Surrogate-model predictions

When the 1NN complex of a vacant O site with a single Sr atom replacing Al in α-Al2O3 is calculated with ML-predicted HSE06, the association energy for Sr_Al(-1) + v_O(+2) → Sr_Al–v_O(+1) is 3.04 eV. We ran estimated HSE06 on the 1NN complex of a single Mo atom replacing Ga with a single Mn interstitial in beta-Ga2O3 (C2/m) and found that its binding energy at E_F = the conduction band's bottom is 0.5 eV. We ran ML-HSE06 on the Be_Si-H_i complex in diamond cubic Si (Fd-3m) and found that its Fermi-level-dependent binding energy at the valence band's top is 1.59 eV. When a single H interstitial with Sb occupying one Si site as its nearest neighbour in α-quartz SiO2 (P3221) is calculated with ML-HSE06, the binding energy (positive if they attract) (Sb_Si(-1) + H_i(+1) → Sb_Si–H_i(0)) is 3.07 eV. When substitutional La on the Zr sublattice paired with Se substituting for O in m-ZrO2 is calculated with ML-estimated HSE06, the binding energy evaluated at mid-gap is 0.32 eV. We ran surrogate HSE06 on interstitial H and substitutional Te on the O site on neighbouring sites in m-HfO2 and found that its binding energy (positive if they attract) (Te_O(0) + H_i(+1) → Te_O–H_i(+1)) is 0.49 eV. We ran ML-predicted HSE06 on As on the N site paired with C substituting for N in wurtzite AlN and found that its binding energy for E_F pinned at mid-gap is 0.11 eV. When a hydrogen atom at an interstitial site beside an extra, interstitial carbon atom in β-Si3N4 is calculated with surrogate HSE06, the binding energy of the +3 complex is -1.22 eV.